Properties predicted by machine learning for known or invented materials

ML-r2SCAN+D3 gives amorphous Si10As4Te81S5 (remark: a learned potential made the glass) an energy of formation (E_form) of 0.05 eV atom⁻¹.

ML-r²SCAN gives melt-quenched amorphous La0.65Ta0.28Y0.07OxNy (N/(N+O) = 0.2) (remark: a learned potential made the glass) an energy of formation (E_form) of -2.93 eV atom⁻¹.

ML-r²SCAN gives melt-quenched amorphous Mg0.63Sr0.27Si0.1O1.1 (remark: a learned potential made the glass) an energy of formation (E_form) of -2.89 eV atom⁻¹.

ML-r²SCAN gives melt-quenched amorphous Ta0.54Al0.27La0.13Sc0.06O2.04 (remark: a learned potential made the glass) an energy of formation (E_form) of -3.14 eV atom⁻¹.

ML-r²SCAN predicts that amorphous Al51Si49 oxide (remark: a learned potential made the glass) has an energy of formation (E_form) of -3.00 eV atom⁻¹.

ML-r²SCAN predicts that amorphous Al46Y29Si25 oxide (remark: a learned potential made the glass) has an energy of formation (E_form) of -3.28 eV atom⁻¹.

ML-r2SCAN+D3 predicts that melt-quenched amorphous As32Ge18Se8Te42 (remark: a learned potential made the glass) has an energy of formation (E_form) of 0.07 eV atom⁻¹.

ML-r²SCAN predicts that melt-quenched amorphous Al0.43Si0.29Sc0.28O1.645 (remark: a learned potential made the glass) has an energy of formation (E_form) of -3.21 eV atom⁻¹.

ML-r²SCAN gives melt-quenched amorphous Si0.41Mg0.26Ta0.25Al0.08OxNy (N/(N+O) = 0.23) (remark: a learned potential made the glass) an energy of formation (E_form) of -2.47 eV atom⁻¹.

ML-r²SCAN gives melt-quenched amorphous Si0.68Ta0.32OxNy (N/(N+O) = 0.12) (remark: a learned potential made the glass) an energy of formation (E_form) of -2.64 eV atom⁻¹.

ML-r2SCAN+D3 predicts that amorphous Sb11Si7Ga74Te8 (remark: a learned potential made the glass) has an energy of formation (E_form) of -0.29 eV atom⁻¹.

ML-r²SCAN gives melt-quenched amorphous Mg0.6Sr0.4O (remark: a learned potential made the glass) an energy of formation (E_form) of -2.75 eV atom⁻¹.

ML-r2SCAN+D3 gives melt-quenched amorphous Ge9Sb36Se55 (remark: a learned potential made the glass) an energy of formation (E_form) of -0.15 eV atom⁻¹.

ML-r2SCAN+D3 gives melt-quenched amorphous As8Se21Si17Te54 (remark: a learned potential made the glass) an energy of formation (E_form) of -0.04 eV atom⁻¹.

ML-r2SCAN+D3 predicts that melt-quenched amorphous As8Ge39Se53 (remark: a learned potential made the glass) has an energy of formation (E_form) of -0.12 eV atom⁻¹.

ML-r2SCAN+D3 gives melt-quenched amorphous As42S31Sb7Se20 (remark: a learned potential made the glass) an energy of formation (E_form) of -0.05 eV atom⁻¹.